* Ba2Sr2Ga4Cu [Immm]: ML-r2SCAN meta-GGA plasma frequency ωp 2.32 eV